Estimates for ideal, clean interfaces

{"compound": "YSe (100) [Fm-3m] on top of Ca3SnO (110) [Pm-3m]", "method": "estimated r2SCAN+rVV10", "remark": "this method failed a lab check: work of separation", "W_sep [J m⁻²]": 0.54}
{"compound": "P6/mmm NdGa2(0001) on P-6m2 TaN(10-11)", "method": "estimated r2SCAN+rVV10", "W_sep [J m⁻²]": 3.22}
{"compound": "Au (001) on a zircon-structured HfSiO4 (101) substrate", "method": "estimated r2SCAN+rVV10", "remark": "this method failed a lab check: a work of adhesion's change between two substrates", "W_sep [J m⁻²]": 0.95}
{"compound": "Pd4Se (001) [P-42_1c] on top of LaRu2 (100) [Fd-3m]", "method": "estimated r2SCAN+rVV10", "W_sep [J m⁻²]": 4.06}
{"compound": "Mo(110) on NbSi2(11−21) (C40 structure)", "method": "estimated r2SCAN+rVV10", "remark": "this method has passed no lab check, and failed one on pairs that react", "W_sep [J m⁻²]": 4.44}
{"compound": "Lu (0001) [P6_3/mmc] on top of HfO2 (001) [P4_2/nmc]", "method": "estimated r2SCAN+rVV10", "remark": "this method failed a lab check: work of separation", "W_sep [J m⁻²]": 2.29}
{"compound": "Nb2Se (100) [C2/m] on top of TmTl (111) [Pm-3m]", "method": "estimated r2SCAN+rVV10", "W_sep [J m⁻²]": 1.84}
{"compound": "Cmcm Zr3AlN(010) on I4/mmm La2BiO2(101)", "method": "estimated r2SCAN+rVV10", "W_sep [J m⁻²]": 2.46}